Surrogate-model predictions (not simulated directly).

When a-SiBN:H (12 at.% Si, 17 at.% B, 17 at.% N and 54 at.% H, 2.170 g/cm3) is calculated with ML-r²SCAN+rVV10 (remark: a learned potential made the glass), the energy of formation ΔEf is -0.27 eV/atom.
When the YF3 (101)/WSe2 (0001) interface is calculated with ML-r²SCAN+rVV10 with HSE06 band edges, the hole barrier from the film into the substrate is -5.66 eV.